Estimates from a network trained on simulations for materials that may not exist (not first-principles results)

compound & symmetry & functional & elastic constant C$_{66}$ [GPa] \\
\hline
Ca$_8$Bi$_2$P$_7$Ir & P2$_1$ & ML-DFT-r2SCAN & 31.3 \\
AgIn$_2$GaSr & I$\bar{4}$m2 & ML-DFT-r2SCAN & 19.7 \\